{"formula": "MgAl5", "sg": "Amm2", "case": "(100) surface", "xc": "ML-r2SCAN", "surface energy [J/m²]": 0.8}
{"formula": "AlLuBaO4", "sg": "R3m, rhombohedral", "case": "neutral missing O atom, O-rich regime", "xc": "ML-r2SCAN", "formation energy [eV]": 6.4}
{"formula": "RhPt9Co2Al2Ti2Ta", "sg": "I4/mmm, tetragonal", "xc": "ML-r2SCAN", "bulk modulus [GPa]": 237}
{"formula": "WNi7Si16 (311)", "sg": "P222, orthorhombic", "xc": "ML-RPBE", "adsorption energy of N by RPBE [eV]": -0.3}